Predictions of a model fitted to DFT for materials that may not exist:

ML-HSE06 gives Pd incorporated on the Ba sublattice (PdBa) in orthorhombic Ca3Sr2Ba4O9 [Immm] (remark: further charges may be stable) a transition level above valence band (+1/0) of 0.80 eV.

ML-HSE06 predicts that Cr incorporated on the Al sublattice (CrAl) in orthorhombic Al4BaO7 [Pmn2_1] (remark: further charges may be stable) has a transition level above valence band (+1/0) of 3.07 eV.

ML-HSE06 gives a Sn-on-As antisite (SnAs) in tetragonal zinc tin arsenide (ZnSnAs2) [I-42d] (remark: further charges may be stable) a transition level above valence band (+1/0) of 0.09 eV.

ML-r2SCAN+rVV10 with HSE06 band edges gives Eu incorporated on the K sublattice (EuK) in cubic potassium antimonide (K3Sb) [Fm-3m] (remark: further charges may be stable) a transition level above valence band (+1/0) of 1.28 eV.

ML-HSE06 predicts that N on O's site in HfTiO4 [P-1] (remark: further charges may be stable) has a transition level above valence band (+1/0) of 1.86 eV.

ML-DD-RSH-CAM predicts that Mg on Cu's site in Cu2CdGeS4 [Pmn21] (remark: further charges may be stable) has a transition level above valence band (+1/0) of 2.24 eV.

ML-r2SCAN+rVV10 with HSE06 band edges predicts that Tm incorporated on the Ca sublattice (TmCa) in tetragonal CaSrSe2 [P4/nmm] (remark: further charges may be stable; 4f levels left out) has a transition level above valence band (+1/0) of 2.98 eV.

ML-HSE06 gives interstitial P in Zn3(PO4)2 [P21/c] (remark: further charges may be stable) a transition level above valence band (+1/0) of 4.56 eV.

ML-HSE06 gives P on In's site in InPO4 [Pnma] (remark: further charges may be stable) a transition level above valence band (+1/0) of 2.93 eV.

ML-HSE06 predicts that Fe on Te's site in Rb3TeO4F [P-43m] (remark: further charges may be stable) has a transition level above valence band (+1/0) of 1.07 eV.

ML-r2SCAN with HSE06 band edges predicts that interstitial H in Li4UO5 [I4/m] (remark: further charges may be stable) has a transition level above valence band (+1/0) of 2.64 eV.

ML-HSE06 gives an As interstitial (As_i) in tetragonal LaSr4AsSe4 [I4/m] (remark: further charges may be stable) a transition level above valence band (+1/0) of 0.68 eV.